Estimated by a model fitted to DFT

The C_i defect next to a single Cd atom replacing Zr in HfZrO4 (Pc) (an ordered alloy) was studied in ML-predicted HSE06 (remark: shallow levels aren't counted), where its transition level below conduction band (+4/+2) equals 5.2 eV.

Interstitial Cl directly beside substitutional Re on the Mo site in bulk 2H-MoS2 was studied in ML-HSE06 (remark: shallow levels aren't counted), where its CBM-referenced depth of ε(+2/+1) equals 1.09 eV.

F on O's site next to interstitial Cu in α-quartz SiO2 was studied in ML-HSE06 (remark: shallow levels aren't counted), where its 0/-2 thermodynamic level below the CBM equals 0.66 eV.